Estimated by a model fitted to DFT

Ni2Ge(001) (Pnma) grown on LiOH(001) (P4/nmm) / ML-r2SCAN+rVV10 (remark: this method failed a lab check: work of separation) / ideal work of separation: 0.56 J/m²
ZrPtGe(001) (Pnma) grown on CaS(100) (Fm-3m) / ML-r2SCAN+rVV10 (remark: this method failed a lab check: work of separation) / ideal work of separation: 1.1 J/m²
SrTl(111) (Pm-3m) grown on Co(111) (Fm-3m) / ML-r2SCAN+rVV10 / ideal work of separation: 2.22 J/m²
Mo2N(001) (I4_1/amd) grown on NaMgAs(001) (P4/nmm) / ML-r2SCAN+rVV10 (remark: this method failed a lab check: work of separation) / ideal work of separation: 0.86 J/m²